Predictions of a model fitted to DFT for possibly hypothetical materials (not simulated directly)

CrSnS₃ [P2₁/m, No. 11], evaluated at temperature T = 300 K by ML-r2SCAN+rVV10 => median heat-carrier MFP 44 nm
Sr₃Ca₁₂Al₂F₃₆ [C2/m, No. 12], evaluated at temperature T = 300 K by ML-r2SCAN => median heat-carrier MFP 8.5 nm
LiCd2CrS4 [I-42m], at 300 K by ML-r2SCAN => median heat-carrier MFP 104 nm
UB₂O₆ (uranyl metaborate) [C2/c, No. 15], evaluated at temperature T = 300 K by ML-r2SCAN+rVV10 => median heat-carrier MFP 8.3 nm
SnKO3 [I422], at 300 K by ML-r2SCAN+U => median heat-carrier MFP 15.3 nm
ScWN₃ [P2₁/m, No. 11], evaluated at temperature T = 300 K by ML-r2SCAN => median heat-carrier MFP 65 nm
NaYbCO₄ [Pnma, No. 62], evaluated at temperature T = 300 K by ML-r2SCAN => median heat-carrier MFP 21.1 nm
La₄N₂Te₃ [C2/m, No. 12], evaluated at temperature T = 300 K by ML-r2SCAN+rVV10 => median heat-carrier MFP 15.8 nm
Al₂InSbTe₃Se [Pm, No. 6], evaluated at temperature T = 300 K by ML-r2SCAN+rVV10 => median heat-carrier MFP 40 nm
MgSe2 [Pa-3], at 300 K by ML-r2SCAN => median heat-carrier MFP 37 nm
NaMg2As3HNO9 [P-1], at 300 K by ML-r2SCAN => median heat-carrier MFP 25.8 nm
LiCr₃O₈ [C2/m, No. 12], evaluated at temperature T = 300 K by ML-r2SCAN+U => median heat-carrier MFP 9.0 nm
C3H10NI [P21/c], at 300 K by ML-r2SCAN => median heat-carrier MFP 7.8 nm
V₂Te₂O₇Re₂ [P1̄, No. 2], evaluated at temperature T = 300 K by ML-r2SCAN+U+rVV10 => median heat-carrier MFP 78 nm
ordered Ba₀.₅Sr₀.₅Ga₂P₂ [P4̄, No. 81], evaluated at temperature T = 300 K by ML-r2SCAN => median heat-carrier MFP 49 nm
LiBiSeI₂ [P3m1, No. 156], evaluated at temperature T = 300 K by ML-r2SCAN => median heat-carrier MFP 16.2 nm
La4N2O3 [Pnnm], at 300 K by ML-r2SCAN => median heat-carrier MFP 18.6 nm
YN5 [P21/m], at 300 K by ML-r2SCAN => median heat-carrier MFP 14.9 nm
MgZrAs₂Se₆ [Pc, No. 7], evaluated at temperature T = 300 K by ML-r2SCAN+rVV10 => median heat-carrier MFP 19.3 nm
KLiBi6O11 [P1], at 300 K by ML-r2SCAN => median heat-carrier MFP 10.3 nm
MgAg₂SnSe₂S₂ [C2, No. 5], evaluated at temperature T = 300 K by ML-r2SCAN+rVV10 => median heat-carrier MFP 4.7 nm
La₂Te₃ (lanthanum(III) telluride) [Fddd, No. 70], evaluated at temperature T = 300 K by ML-r2SCAN+rVV10 => median heat-carrier MFP 40 nm
Ca₄N₂Te₂S [C2/m, No. 12], evaluated at temperature T = 300 K by ML-r2SCAN => median heat-carrier MFP 20.1 nm
SmAgO₂ [R3̄m, No. 166], evaluated at temperature T = 300 K by ML-r2SCAN => median heat-carrier MFP 60 nm
NaBa3RuO6 [R-3c], at 300 K by ML-r2SCAN => median heat-carrier MFP 46 nm
YGa₃(BO₃)₄ (yttrium gallium borate) [R32, No. 155], evaluated at temperature T = 300 K by ML-r2SCAN => median heat-carrier MFP 12.3 nm
PbBiAlTiO6 [P42/m], at 300 K by ML-r2SCAN => median heat-carrier MFP 13.5 nm
Ta₃Cr(PO₄)₆ [R3, No. 146], evaluated at temperature T = 300 K by ML-r2SCAN => median heat-carrier MFP 7.6 nm
Hf2Ga3BS3N2O4 [P-1], at 300 K by ML-r2SCAN => median heat-carrier MFP 63 nm
LiCuGa₂S₄ [I4̄, No. 82], evaluated at temperature T = 300 K by ML-r2SCAN => median heat-carrier MFP 177 nm
SrSi₆O₈ [P4/mbm, No. 127], evaluated at temperature T = 300 K by ML-r2SCAN => median heat-carrier MFP 18.4 nm
SrSc2Se4 [Fd-3m], at 300 K by ML-r2SCAN => median heat-carrier MFP 17.2 nm